Neural-network predictions for possibly hypothetical materials (not calculations).

Compound & Symmetry & Theory & Elastic constant (C66) [GPa] \\
\hline
Ti2Zr3O10 & Cmm2 & ML-DFT (r2SCAN) & 67 \\
Y$_{2}$IrRhSb$_{2}$ & P4mm & ML-DFT (r2SCAN) & 67 \\
VPd$_{4}$Pt & Pmmm & ML-DFT (r2SCAN) & 112 \\
Sb$_{3}$PS$_{6}$ & Iba2 & ML-r²SCAN+rVV10 and r²SCAN & 14 \\
SrLi2Ca3RuN7 & P42/mmc & ML-DFT (r2SCAN) & 46 \\
Tb$_{3}$Ti$_{3}$Mn$_{6}$InRe$_{2}$ & P4/mmm & ML-DFT (r2SCAN) & 48 \\
Sr$_{10}$Y$_{5}$In$_{12}$Ir$_{3}$ & Amm2 & ML-DFT (r2SCAN) & 30 \\
K$_{3}$Ti$_{2}$N$_{2}$ & I4/mmm & ML-DFT (r2SCAN) & 24 \\
CuZnSe$_{2}$ & Cm & ML-DFT (r2SCAN) & 16 \\
Na2ScSbTe4 & P2/m & ML-r²SCAN+rVV10 & 24 \\
Sr$_{2}$Al$_{3}$Ni$_{2}$ & C2/m & ML-DFT (r2SCAN) & 36 \\
HfTi$_{4}$Mn$_{7}$Mo$_{6}$ & P4/mmm & ML-DFT (r2SCAN) & 59 \\